- monoclinic strontium metasilicate (P21/c, no. 14), neutral vacancy on the strontium sublattice (VSr), under strontium-rich conditions: ML-r²SCAN defect formation energy 11.2 eV
- trigonal TlScHf2S6 (P-31m, no. 162), neutral vacancy on the sulfur sublattice (VS), under sulfur-rich conditions: ML-r²SCAN defect formation energy 4.2 eV
- monoclinic Rb5LaBi4S10 (C2/m, no. 12), neutral vacancy on the sulfur sublattice (VS), under sulfur-rich conditions: ML-r2SCAN+rVV10 defect formation energy 2.7 eV
- tetragonal Ni4Zn4GaAl7 (P4mm, no. 99), neutral vacancy on the zinc sublattice (VZn), under zinc-rich conditions: ML-r²SCAN defect formation energy 0.0 eV